Machine-learning estimates, not calculations

Within ML-estimated HSE, B on Ga's site next to S on As's site in zinc-blende GaAs (space group F-43m) is found to have a binding energy (energy released on pairing) for neutral defects of -0.27 eV.
Within estimated HSE, the Sn_Mg–F_i pair in B1 MgO is found to have a binding energy (energy released on pairing) for Sn_Mg⁰ + F_i⁻ → (Sn_Mg–F_i)⁻ of 0.41 eV.